Output of a DFT surrogate (not simulated directly).

* orthorhombic DyHf₂Ge₃ in #62, (0 0 1) surface plane: ML-r²SCAN surface energy 1.25 J/m²